Ta$_3$Cr$_3$Ni$_2$Rh$_4$(101) (space group Pmmn, #59); ML-r²SCAN; vacuum work function 4.27 eV
Ca$_2$Ga$_3$Zn$_4$ (space group Cmce, #64); ML-r²SCAN; ω$_p$ 4.42 eV
Al$_x$Ga$_{1-x}$Sb (x = 0.5)/In$_{0.0625}$Ga$_{0.9375}$As$_{0.0625}$Sb$_{0.9375}$ grown on GaSb(001); ML-HSE06 + spin-orbit coupling (remark: this method failed a lab check); band offset CBM(second layer) − CBM(first layer) -0.52 eV
Ga$_7$AlSb$_8$ (space group F$\bar{4}$3m, #216), carbon-on-antimony substitution, in the growth limit that most favours this defect; ML-r²SCAN+rVV10 with HSE06 band edges (remark: further charges may be stable); formation energy with the Fermi level at midgap 2.04 eV
Mg10Fe2Ni9Rh3 (space group P1); ML-HSE06; estimated bandgap energy 0.00 eV
Al$_{0.875}$Ga$_{0.125}$As$_{0.0625}$Sb$_{0.9375}$/AlSb grown on InAs$_{0.1875}$P$_{0.5}$Sb$_{0.3125}$(001); ML-HSE06 + spin-orbit coupling (remark: this method failed a lab check); band offset CBM(second layer) − CBM(first layer) 0.01 eV
C$_{18}$H$_{15}$ClN$_4$O$_2$ (space group P$\bar{1}$, #2); ML-r²SCAN+rVV10; m$_h$* 10.2 m_e
Mg$_2$(CH$_2$O$_2$Ta)(BO$_3$) (space group Ama2, #40), (010) surface plane; ML-r²SCAN; ionization energy 5.67 eV